Machine-learning estimates for possibly hypothetical materials (not calculations):

Si24P2Rh2Se47S3 (P-1, #2), sulfur-on-silicon antisite (S_Si) | ML-HSE06 (remark: further charges may be stable) | ε(+/0) − Ev: 0.36 eV
tantalum pentoxide (Ta2O5) (C2/m, #12), chromium incorporated on the tantalum sublattice (Cr_Ta) | ML-r2SCAN with HSE06 band edges (remark: further charges may be stable) | ε(+/0) − Ev: 1.18 eV
CaZn2As2 (P-3m1), Al on Zn's site | ML-DD-RSH-CAM (remark: further charges may be stable) | ε(+/0) − Ev: 1.34 eV
GaTiO3 (P-31m, #162), oxygen vacancy (V_O) | ML-r2SCAN with HSE06 band edges (remark: further charges may be stable) | ε(+/0) − Ev: 2.01 eV
zinc silicon arsenide (ZnSiAs2) (I-42d, #122), aluminum incorporated on the zinc sublattice (Al_Zn) | ML-HSE06 (remark: further charges may be stable) | ε(+/0) − Ev: 1.75 eV
Mg3Ti3Al2Ga4O18 (C2/c, #15), titanium vacancy (V_Ti) | ML-r2SCAN with HSE06 band edges (remark: further charges may be stable) | ε(+/0) − Ev: 1.32 eV
K2GeSe3 (P3, #143), selenium vacancy (V_Se) | ML-r2SCAN with HSE06 band edges (remark: further charges may be stable) | ε(+/0) − Ev: 0.67 eV
In2Te2Se (R-3m, #166), tellurium vacancy (V_Te) | ML-DD-RSH-CAM (remark: further charges may be stable) | ε(+/0) − Ev: 0.56 eV
MnSi4P5 (P1, #1), manganese-on-phosphorus antisite (Mn_P) | ML-r2SCAN with HSE06 band edges (remark: further charges may be stable) | ε(+/0) − Ev: 0.45 eV
Ca2MgO3 (P-3m1, #164), native oxygen interstitial (O_i) | ML-HSE06 (remark: further charges may be stable) | ε(+/0) − Ev: 0.60 eV
Cs2ZrTe3O12 (P4332, #212), manganese incorporated on the cesium sublattice (Mn_Cs) | ML-HSE06 (remark: further charges may be stable) | ε(+/0) − Ev: 2.58 eV
Mg2GaSbN4 (Pmn21), Li on Mg's site | ML-HSE06 (remark: further charges may be stable) | ε(+/0) − Ev: 0.07 eV
PtN2S2 (C2/m), O on N's site | ML-r2SCAN+rVV10 with HSE06 band edges (remark: further charges may be stable) | ε(+/0) − Ev: 0.59 eV
magnesium hexafluorogermanate (MgGeF6) (Fm-3m, #225), germanium-on-magnesium antisite (Ge_Mg) | ML-r2SCAN with HSE06 band edges (remark: further charges may be stable) | ε(+/0) − Ev: 4.57 eV
ZnAs2 (P21/c), O on As's site | ML-DD-RSH-CAM (remark: further charges may be stable) | ε(+/0) − Ev: 0.16 eV
ordered Mg0.4Zn0.6Se (I-4m2, #119), native zinc interstitial (Zn_i) | ML-r2SCAN+rVV10 with HSE06 band edges (remark: further charges may be stable) | ε(+/0) − Ev: 2.31 eV
B4N (R-3m, #166), boron vacancy (V_B) | ML-HSE06 (remark: further charges may be stable) | ε(+/0) − Ev: 0.44 eV
BeGa4As4Se (R3m), In on Ga's site | ML-DD-RSH-CAM (remark: further charges may be stable) | ε(+/0) − Ev: 0.01 eV
Ag2SnGeS4 (Pmn21, #31), antimony incorporated on the tin sublattice (Sb_Sn) | ML-HSE06 (remark: further charges may be stable) | ε(+/0) − Ev: 1.44 eV
Cu2Al2SeS3 (C2), Dy on Cu's site | ML-HSE06 (remark: further charges may be stable; 4f levels left out) | ε(+/0) − Ev: 1.93 eV
HgCd3S4 (P-43m), interstitial Cu | ML-r2SCAN+rVV10 with HSE06 band edges (remark: further charges may be stable) | ε(+/0) − Ev: 1.65 eV
M-LiTa3O8, nitrogen incorporated on the oxygen sublattice (N_O) | ML-r2SCAN with HSE06 band edges (remark: further charges may be stable) | ε(+/0) − Ev: 1.70 eV
MnBeSe2 (I-42d), Se vacancy | ML-HSE06 (remark: further charges may be stable) | ε(+/0) − Ev: 1.49 eV
Cu6Zn3Sn3Se4S8 (Cm), Gd on Sn's site | ML-HSE06 (remark: further charges may be stable; 4f levels left out) | ε(+/0) − Ev: 0.02 eV